These calculated values have been blurred a little, so none is exact.

The value we adopt for the approximate r2SCAN (VASP, on a learned potential's structure, cutoff ev: 450, mesh ang: 32, semicore: True) E_seg per defect of a Σ = 3 (111) boundary in molybdenum with S_Mo at the site of large free volume is about -2.63 eV.
Our approximate HSE06 hybrid DFT estimate of the segregation energy E_seg from the GaN interior for antimony occupying the nitrogen site at the boundary between the Al0.25Ga0.75N layer and the underlying GaN(0001) (2.85×10¹⁴ atoms/cm²) is about 0.01 eV.
The approximate r2SCAN meta-GGA value of the acceptor ionization energy (−1/0) for a vacancy of O next to a vacancy of O in alpha-Al2O3 (R-3c) is 6.4 eV.
In this work, the conduction band offset of SiGe with respect to Na2Se for the SiGe (110)/Na2Se (110) heterojunction at the approximate r2SCAN+rVV10 with HSE06 band edges level is about 0.51 eV.
The binding energy (neutral defects, energy cost of separating the pair) obtained with approximate HSE06 hybrid DFT for the vacancy-magnesium pair (V_In–Mg_Zn) in monoclinic IGZO (InGaZnO4) (P2/m, monoclinic, long-range-ordered alloy) (remark: the host may rearrange around Mg_Zn–v_In(0); Mg_Zn–v_In can rearrange into a lower defect; the host may rearrange around v_In(0)) is 0.00 eV.
Question: For Cu in an interfacial interstitial site of the Ge-on-Si(001) heterostructure (0.84×10¹⁴ atoms/cm²) (remark: another sort of site lies lower), what is the interface segregation energy E_seg with respect to bulk Ge in approximate r2SCAN meta-GGA? Answer: about -0.47 eV.
Note on crystalline ScTaN2 on amorphous Al2O3 with 4.5 O/nm² between them (remark: a learned potential made the glass): work of separation W_sep without relaxation with approximate r2SCAN meta-GGA is 3.8 J m⁻².
For a system consisting of the tantalum-carbon pair (Ta_Hf–C_O) in m-hafnia (remark: at or just beyond a band edge in HSE06), the approximate HSE06 hybrid DFT (−3/−2) thermodynamic transition level above the valence band edge is 6.03 eV.
Approximate HSE06 hybrid DFT predicts the (−2/−1) thermodynamic transition level below the conduction band edge for the titanium-aluminum pair (Ti_Hf–Al_Zr) in monoclinic ordered Hf0.5Zr0.5O2 (Pc, monoclinic, long-range-ordered alloy) to be 1.4 eV.
